Neural-network predictions for materials that may not exist.

Calculations on the (001) surface of LaPt3Ge (P4mm) with ML-r²SCAN yield a surface energy γ of 1.22 J/m².
Calculations on the (010) surface plane of Sc₃Ge₇ (Cmmm, No. 65) with ML-r²SCAN yield a surface energy γ of 0.90 J/m².
Calculations on the (10-10) surface of La2BeAlAuSi (P63mc) with ML-r²SCAN yield a surface energy γ of 1.15 J/m².
With ML-r²SCAN, we obtain for the (111) surface plane of Ni₂CuAl (P4/mmm, No. 123) a surface energy γ of 2.01 J/m².